Estimates from a network trained on simulations for real and hypothetical materials (not first-principles results).

| Formula | Space group | Case | Functional | Remark | Result |
|---|---|---|---|---|---|
| Sc13Co6Cu3Si13 | Immm | - | ML-r2SCAN | - | plasma energy ħω_p 1.7 eV |
| monoclinic SnS4 | C2/c | - | ML-r²SCAN+rVV10 | without LO-TO splitting | highest-frequency Γ mode without LO–TO splitting 486 cm⁻¹ |
| monolayer WSSe (Se side down) on RhTe2 | - | - | ML-r²SCAN+rVV10 with HSE06 band edges | this method failed a lab check | electron injection barrier 1.5 eV |
| Ba0.5Pb0.5HfO3/Y0.5Bi0.5GaO3 on K0.5Na0.5TaO3(001) | - | - | an ML model of a dielectric-dependent hybrid+SOC | this method failed a lab check | conduction band offset of the second layer with respect to the first layer 0.8 eV |
| a-Al2O3 with a crystalline Ti3AlC4 metal gate, with 7 O/nm² at the interface | - | - | ML-r2SCAN | a learned potential made the glass; this method failed a lab check | EWF 4.4 eV |
| orthorhombic Ga3InSe5 | I212121 | - | ML-r²SCAN+rVV10 | - | hole eff. mass 1.1 m_0 |
| KReO4 | I41/a | - | ML-r2SCAN | - | static dielectric constant 5.2 |
| rhombohedral NaYS2(0001) on top of trigonal MgAl2C2(0001) | - | - | ML-r²SCAN+rVV10 with HSE06 band edges | - | valence band offset of the film with respect to the substrate -0.8 eV |
| monoclinic As5Sb(011) surface | C2/m | - | ML-r²SCAN+rVV10 | - | surface energy γ 0.3 J/m^2 |
| trigonal boron arsenate | P3121 | Si dopant on an As site | ML-r²SCAN with HSE06 band edges | further charges may be stable | ε(0/-) − Ev 2.1 eV |
| monoclinic Sc4COS2 | P2/m | - | ML-r2SCAN | - | formation enthalpy -2.1 eV per atom |
| Cs2PbCdO4 | Pc | - | ML-r2SCAN | - | compression modulus 42 GPa |